Crystal	Symmetry	Case	Theory	Remark	Result
monoclinic Al$_2$Ge$_2$O$_7$(110) contacted by orthorhombic Cr$_3$C$_2$(001), fit 2	-	-	ML-r2SCAN+rVV10 with HSE06 band edges	this method failed a lab check	φ$_{Bn}$ 1.12 eV
indium gallium oxide InGa$_3$O$_6$	#2	F on the O site	ML-HSE06	further charges may be stable	transition level ε(+1/0) measured from the VBM 3.76 eV
iron indium oxide FeInO$_3$	#194	-	ML-r2SCAN, quasi-harmonic to first order	-	r2SCAN-calculated average linear thermal expansivity at T = 300 K 5.9 ppm/°C
C$_9$N$_4$Zn$_{24}$	#87	neutral missing N atom, N-rich	ML-r2SCAN	-	E$_f$ 1.09 eV
AsBBaO$_5$	#6	O self-interstitial	ML-DD-RSH-CAM	further charges may be stable	transition level ε(+1/0) measured from the VBM 2.89 eV
YGa2 on Ge(111)	-	-	ML-r2SCAN with HSE06 band edges	this method failed a lab check	φ$_{Bn}$ 0.38 eV
Bi$_2$Na$_3$SbTe$_6$	#12	(10$\bar{1}$)-oriented surface, from the bulk band edges	ML-HSE06	-	E$_{vac}$ − E$_{VBM}$ 4.97 eV
barium hafnium rhenium nitride Ba$_2$HfReN$_5$	#4	(10$\bar{3}$)-oriented surface	ML-r2SCAN	-	γ$_{surf}$ 0.93 J/m^2
Ga$_6$ZnZr$_3$ intermetallic	#11	(101)-oriented surface	an ML model of the study of adsorption in HSE06 (starting from r2SCAN's structures)	-	adsorption energy E$_{ads}$ of Cl at the HSE06 level -1.72 eV
LiPbRbS$_2$Se$_2$Zn	#42	-	ML-GW (G₀W₀@HSE06)	-	predicted band gap E$_g$ 2.34 eV
In$_{0.25}$Ga$_{0.75}$N–In$_{0.1875}$Al$_{0.375}$Ga$_{0.4375}$N heterointerface, pseudomorphic on In$_{0.3125}$Al$_{0.6875}$N(0001)	-	-	ML-HSE06+SOC	this method failed a lab check	conduction band offset of In$_{0.1875}$Al$_{0.375}$Ga$_{0.4375}$N with respect to In$_{0.25}$Ga$_{0.75}$N 0.55 eV
W$_2$IrCu$_3$ intermetallic	#59	neutral missing Ir atom, Ir-rich	ML-r2SCAN	-	E$_f$ 2.86 eV
C$_{27}$PSi$_{26}$	#2	-	ML-r2SCAN	-	G 183 GPa
Rb2KCrI6	Fm-3m	-	ML-HSE06	-	predicted band gap E$_g$ 2.05 eV
O$_{13}$S$_4$SeTb$_2$Ti$_3$	#194	(10$\bar{1}$2)-oriented surface	ML-r2SCAN	4f levels left out	E$_{vac}$ − E$_{VBM}$ 5.33 eV
HgNpO$_8$P$_2$	#12	-	ML-r2SCAN	-	compression modulus 47.3 GPa
double perovskite calcium magnesium tungstate	-	Tm on the Mg site, growth conditions giving the lowest defect formation energy	ML-r2SCAN with HSE06 band edges	further charges may be stable	defect formation energy with E$_F$ halfway between the VBM and CBM -0.82 eV
cobalt palladium arsenide CoPd$_5$As	#123	(101)-oriented surface	ML-r2SCAN	-	vacuum work function 4.59 eV
RaGe7P12	R3m	-	ML-r2SCAN	-	r2SCAN-BTE orientationally averaged lattice thermal conductivity at 300 K in the isotopically pure limit 5.2 W/mK
Ti$_3$Tc–a-SiO$_2$ interface	-	-	ML-r2SCAN	a learned potential made the glass	unrelaxed W$_{sep}$ 3.02 J/m^2
TlCu3Se2	C2/m	-	ML-r2SCAN	-	predicted band gap E$_g$ 0.28 eV
scandium yttrium antimonide Sc$_4$Y$_3$Sb	#123	-	ML-r2SCAN	-	Drude plasma frequency 2.21 eV
a-Ga$_{15}$Ge$_{17}$Te$_{55}$Se$_{13}$	-	-	ML-r2SCAN+rVV10	a learned potential made the glass	mass density 5.24 g/cm³
BEuO$_6$Te	#149	(2$\bar{1}$$\bar{1}$2)-oriented surface, from the bulk band edges	ML-HSE06	-	E$_{vac}$ − E$_{VBM}$ 8.61 eV
CsO$_{11}$P$_3$U	#14	-	ML-r2SCAN	-	predicted band gap E$_g$ 2.56 eV
NaSbS$_2$ (sodium metathioantimonite)	#166	-	ML-HSE06	-	optical dielectric constant 8.4
H$_5$NaO$_6$P$_2$	#9	-	ML-r2SCAN	-	hole mass 9.2 m_e
Pt$_4$Mg$_3$Cu intermetallic	#123	-	ML-PBEsol	-	compression modulus 163 GPa
silver molybdenum telluride AgMo$_6$Te$_8$	#97	-	ML-r2SCAN	-	G 17.2 GPa
barium tantalum oxide Ba$_2$Ta$_2$O$_7$	#63	-	ML-r2SCAN+rVV10	-	compression modulus 118 GPa
In$_{0.875}$Ga$_{0.125}$As–In$_{0.125}$Al$_{0.75}$Ga$_{0.125}$As$_{0.8125}$Sb$_{0.1875}$ heterointerface, pseudomorphic on GaSb(001)	-	-	ML-HSE06+SOC	this method failed a lab check	valence band offset of In$_{0.875}$Ga$_{0.125}$As with respect to In$_{0.125}$Al$_{0.75}$Ga$_{0.125}$As$_{0.8125}$Sb$_{0.1875}$ 0.00 eV
B$_3$CaO$_6$	#71	-	ML-r2SCAN	-	direction-averaged coefficient of linear thermal expansion (CLTE) at 300 K 8.1 ppm/°C